# Properties predicted by machine learning for possibly hypothetical materials

- C14H14N2Se3 (space group P-1, No. 2): ML-r²SCAN with spin–orbit coupling spin-splitting coefficient αVB 0.0000 eV Å
- Li2ZrF6 (space group P42/mnm): ML-r²SCAN with spin–orbit coupling spin-splitting coefficient αVB 0.0000 eV Å
- Cs3AcBi2Se6 (space group C2, No. 5): ML-r²SCAN with spin–orbit coupling spin-splitting coefficient αVB 0.2326 eV Å
- Mg3Cd3P2S2F2 (space group C2/c, No. 15): ML-r²SCAN with spin–orbit coupling spin-splitting coefficient αVB 0.0000 eV Å